Calculated results with some random noise added

At the approximate HSE06 level, the Ca_Hf-F_O pair in m-HfO2 shows a pair binding energy for a Fermi level at the conduction band's bottom of 0.97 eV.